Surrogate-model predictions

## monoclinic HfO2, sulfur-beryllium pair (S_{O}–Be_{i})
ML-DFT-HSE06 results
remark: shallow levels aren't counted
transition level above valence band (+8/+6): 0.66 eV

## α-quartz SiO2 (P3221), iron-sulfur pair (FeSi–SO)
estimated DFT-HSE06 results
remark: shallow levels aren't counted
transition level above valence band (+3/+2): 0.02 eV

## SiC (F-43m), Sc migration by the vacancy mechanism, 3C, on Si's site, paired with a vacancy of Si, charge -1
estimated DFT-r2SCAN results
migration barrier: 4.49 eV

## α-Al2O3, cadmium-zirconium pair (CdAl–ZrAl)
estimated DFT-HSE06 results
remark: shallow levels aren't counted
transition level below conduction band (-1/-2): 0.39 eV

## zincite (ZnO), cobalt-potassium pair (Co_{i}–K_{i})
ML-estimated DFT-HSE06 results
binding energy (positive if they attract) (Co_i(+1) + K_i(+1) → Co_i–K_i(+2)): -0.38 eV

## monoclinic ZrO2 (P21/c), aluminum-barium pair (AlZr–BaZr)
ML-predicted DFT-HSE06 results
remark: shallow levels aren't counted
transition level above valence band (0/-1): 0.91 eV

## zircon-type HfSiO4 (I41/amd), tellurium–vacancy pair moving on the oxygen sublattice, q=0
ML-predicted DFT-r2SCAN results
migration barrier: 4.36 eV

## zinc-blende Si0.5Ge0.5 (F-43m), gallium-sodium pair (Ga_{Si}–Na_{i}), ordered arrangement of the alloy atoms
ML-DFT-HSE06 results
binding energy (positive if they attract) (Fermi level at mid-gap): 0.44 eV

## wurtzite AlN (P63mc), Lu on Al's site next to Te on N's site
ML-DFT-HSE06 results
remark: shallow levels aren't counted
transition level below conduction band (0/-1): 0.14 eV

## Si2N2O (Cmc21), S on N's site next to Se on N's site
surrogate DFT-HSE06 results
binding energy (positive if they attract) (S_N(-1) + Se_N(-1) → S_N–Se_N(-2)): -0.21 eV